Estimates from a network trained on simulations (not first-principles results):

Formula  Space group  System  Method  Remark  Result
MnSc$_{2}$ZrSe$_{6}$  #146  -  ML-r2SCAN  -  effective mass of a hole (m*$_{h}$) 1.34 mₑ
YLu$_{3}$O$_{6}$  #206  migration of the oxygen vacancy, ion charge: -2, path: the easiest  ML-r2SCAN on a learned potential's paths  -  migration barrier E$_{m}$ 1.01 eV
cubic C (100) on an orthorhombic AlGaN$_{2}$ (100) [wurtzite (11-20)] substrate  -  -  ML-r2SCAN+rVV10  this method failed a lab check  separation work 4.45 J/m2
Si$_{8}$H$_{5}$F$_{3}$Te$_{2}$  #145  -  ML-HSE06  -  estimated bandgap energy 2.55 eV
Y$_{2}$TeS(01$\bar{1}$2) surface  #160  -  ML-RPBE  -  E$_{ad}$ of H using RPBE -0.80 eV
GaTa gate electrode on Al$_{2}$O$_{3}$  -  -  ML-r2SCAN  a learned potential made the glass; this method failed a lab check  effective work function 4.14 eV
MgBe$_{3}$Te$_{4}$  #26  -  ML-r2SCAN+rVV10  -  estimated bandgap energy 2.56 eV
CsNa$_{2}$AuO$_{2}$  #58  -  ML-r2SCAN  -  electronic contribution to the dielectric constant 3.57
Si$_{0.55}$Sn$_{0.45}$O$_{2}$ glass  -  -  ML-r2SCAN  a learned potential made the glass  static dielectric constant 7.46
PrPtSn  #62  -  ML-r2SCAN  -  ΔE$_{f}$ -1.13 eV per atom
AlAsS$_{4}$  #31  -  ML-r2SCAN and r2SCAN+rVV10  -  total (electronic + ionic) dielectric constant 6.7
La$_{3}$Sm$_{2}$Sc$_{3}$Ga$_{2}$S$_{14}$(10$\bar{1}$0) surface  #173  -  ML-r2SCAN  -  E$_{surf}$ 0.69 J/m2
BiTi gate electrode on HfSiO$_{4}$  -  -  ML-r2SCAN  a learned potential made the glass  W$_{sep}$ (unrelaxed) 0.38 J/m2
In(101) on RuO2(110) (rutile structure)  -  -  ML-r2SCAN+rVV10  this method failed a lab check  ideal work of separation (W$_{sep}$) 1.95 J/m2
ZnGa$_{2}$O$_{4}$ (001) (spinel type)/Sb (0001) interface  -  -  ML-r2SCAN+rVV10 with HSE06 band edges  -  barrier height Φ$_{Bn}$ 1.25 eV
zinc metagermanate (ZnGeO$_{3}$)  #15  (110)-oriented surface, from the bulk band edges  ML-r2SCAN  -  ionization energy 7.87 eV